triclinic Ag(PF6)2 (P-1) / ML-r²SCAN+rVV10 / bulk modulus B0: 23.2 GPa
tetragonal Li3ReH8 (I-42m) / ML-r2SCAN / bulk modulus B0: 40.8 GPa